Calculated results with some random noise added

When substitutional Be on the Ga sublattice paired with a Ti_Ga substitution in β-Ga2O3 is calculated with approximate HSE06 (remark: the host may rearrange around Be_Ga–Ti_Ga(+2)), the CBM-referenced depth of ε(+2/+1) is 3.84 eV.

When the N vacancy adjacent to Mg at a site normally held by Si in β-Si3N4 is calculated with approximate HSE06, the charge transition level (+1/-1) below the conduction band minimum is 4.57 eV.

We ran approximate HSE06 on the N_O-V_Mg pair in MgO in Fm-3m (remark: N_O–v_Mg(+3) can rearrange into a lower defect; N_O–v_Mg can rearrange into a lower defect) and found that its position of the +3/+1 level above the VBM is 1.2 eV.

We ran approximate HSE06 on a nearest-neighbor pair of yttrium replacing a hafnium atom and tantalum on the hafnium site in o-HfO2 in Pca21 (remark: some electrons of Ta_Hf–Y_Hf(-5) may be the host's own; Ta_Hf–Y_Hf(-5) may not be converged; some electrons of Ta_Hf–Y_Hf(-6) may be the host's own; Ta_Hf–Y_Hf(-6) may not be converged) and found that its -5/-6 thermodynamic level (from VBM) is 5.74 eV.

We ran approximate HSE06 on substitutional Cl on the O sublattice next to a H_i interstitial in α-Al2O3 and found that its transition level above valence band (+2/0) is 5.42 eV.

When Fe in interstitial configuration [0] in diamond (unpaired electrons: 2) is calculated with approximate r2SCAN, the hopping barrier for long-range diffusion (in all three dimensions) is 1.03 eV.

We ran approximate HSE06 on an aluminum atom occupying a titanium site in anatase TiO2 in I41/amd and found that its transition level above valence band (0/-1) is 0.02 eV.

When B on Si's site in orthorhombic Si2N2O is calculated with approximate HSE06, the transition level above valence band (0/-1) is 0.62 eV.